Output of a DFT surrogate for materials that may not exist (not calculations):

formula; symmetry; system; functional; remark; result
orthorhombic Cu3Sn(001)/trigonal HfSe2(0001) contact; -; -; ML-r2SCAN+rVV10 with HSE06 band edges; this method failed a lab check; Schottky barrier height for electrons 0.2 eV
Ba3(PO4)2; No. 166; -; ML-r²SCAN; -; isotopically pure average lattice thermal conductivity at 300 K (r2SCAN, BTE) 2.0 W/m-K
wurtzite-stannite Cu2ZnSnS4; -; -; ML-HSE; -; predicted bandgap 1.2 eV
Cs2CdSnCl6; Fm-3m; -; ML-r2SCAN+rVV10; -; predicted bandgap 2.0 eV
scheelite-type HfGeO4(001) on top of chalcopyrite AgInTe2(001); -; -; ML-r2SCAN+rVV10 with HSE06 band edges; -; valence band offset Ev(HfGeO4) − Ev(AgInTe2) -3.4 eV
Si0.88B0.12O1.073N0.578 glass; -; -; ML-r2SCAN+rVV10; a learned potential made the glass; energy of formation -2.1 eV per atom
MnB; Cmcm; (010) surface; ML-r²SCAN; -; E_surf 2.4 J m⁻²
CaYScO4; No. 62; S interstitial (S_i); an ML model of the study of a defect (r2SCAN, against HSE06's band edges, with one trapped carrier's self-interaction removed); further charges may be stable; E_form (mid-gap Fermi level, growth conditions favoring the defect) 4.3 eV
Zr3GaPd8Rh5; No. 65; neutral missing Ga atom (v_Ga), Ga-rich chemical potentials; ML-r²SCAN; -; formation energy 3.2 eV
junction between GaP0.375As0.625 and Al0.4375Ga0.5625As0.9375Sb0.0625 (substrate: GaAs(001)); -; -; ML-HSE06 + spin-orbit coupling; this method failed a lab check; conduction band offset Ec(Al0.4375Ga0.5625As0.9375Sb0.0625) − Ec(GaAs0.625P0.375) 0.1 eV
SiSe2; No. 72; Br on the Se site (Br_Se); ML-r2SCAN+rVV10 with HSE06 band edges; further charges may be stable; charge-state transition level (+/0) referenced to the VBM 1.5 eV
Cd2(TaO4)F; C2/c; -; ML-r2SCAN+U and HSE06; -; low-frequency dielectric constant 13